Estimates from a network trained on simulations for materials that may not exist (not calculations)

[ML-r2SCAN] Ba2H14O11Te17 (Cc): r2SCAN band gap without spin-orbit coupling = 1.1 eV
[ML-HSE06] InNOSr (Pmma): estimated band gap with SOC = 1.7 eV
[ML-r2SCAN with spin–orbit coupling] C20H36Ga2 (P-1): CB spin-splitting coefficient α = 0.000 eV Å
[ML-r2SCAN with HSE06 band edges] Ag2ZnSiS4 (Pmn21), F on S's site, in the growth that favours it most (remark: further charges may be stable): E_form at the VBM (q = -1) = 3.7 eV
[ML-r2SCAN] Cr4Sc2Zr3 (P2_1/c): Poisson's ratio σ = 0.28
[ML-r2SCAN] BiInMg2O6 (R3): bulk/shear modulus ratio = 1.9
[ML-r2SCAN] Nb8CdIn3C2 (Fd-3m): L* (CIELAB colour) = 78
[ML-r2SCAN] Ni3GeS5 (P-3m1): phonon cutoff frequency = 363 cm-1
[ML-r2SCAN] Ag8Au2IrZn5 (P2_1/m): real permittivity ε′ at 633 nm = -15
[ML-r2SCAN] MgSc2SnZn (P4/mmm): reflectivity at the dip = 45 %
[ML-r2SCAN] Al3CoMn4 (Immm), neutral aluminum vacancy (V(Al)), Al-rich conditions: total magnetic moment change ΔM = 0.4 Bohr magnetons
[ML-r2SCAN+U] Cu2HfO4 (I4_1/a): Young's modulus E = 222 GPa